Properties predicted by machine learning for materials that may not exist

Hg(HF2)F·H2O (#11) by ML-r2SCAN+rVV10 => incompressibility 42 GPa
AlMg2 (#189) by ML-r2SCAN meta-GGA => incompressibility 51 GPa
Bi2Ir3Y (#191) by ML-r2SCAN meta-GGA => incompressibility 146 GPa
O3SnV (#221) by ML-r2SCAN+U => incompressibility 196 GPa